## iron-hafnium-boron metallic glass (73 at.% Fe, 9 at.% Hf and 18 at.% B)
ML-r2SCAN results
remark: a learned potential made the glass
density: 8.50 g/cm3

## ordered Cd0.8Zn0.2S (space group R3m, No. 160), Dy_Cd defect
ML-HSE06 results
remark: further charges may be stable; 4f levels left out
(+1/0) CTL above the VBM: 2.16 eV

## Ag2Cd3P10 (space group R3m, No. 160)
ML-r2SCAN and r2SCAN+rVV10 results
static dielectric constant ε0: 14.3

## Ru (0001)–LiGaO2 (100) interface
ML-r2SCAN+rVV10 results
remark: this method failed a lab check
ideal work of separation: 2.20 J/m2

## copper(II) orthovanadate (space group C2, No. 5)
ML-r2SCAN results
high-frequency dielectric constant: 5.30

## SrY2GeN4 (space group Cmcm, No. 63), N_Sr defect
ML-r2SCAN with HSE06 band edges results
remark: further charges may be stable
(0/−1) CTL above the VBM: 1.12 eV

## bilayer of TiAg2Cl6
ML-r2SCAN+rVV10 results
remark: this method failed a lab check
W_sep: 0.237 J/m2

## yttrium oxytungstate (space group Aea2, No. 41), Pd_Y defect
an ML model of the study of a defect (r2SCAN, against HSE06's band edges) results
remark: further charges may be stable
E_form (mid-gap Fermi level, growth conditions favoring the defect): 1.72 eV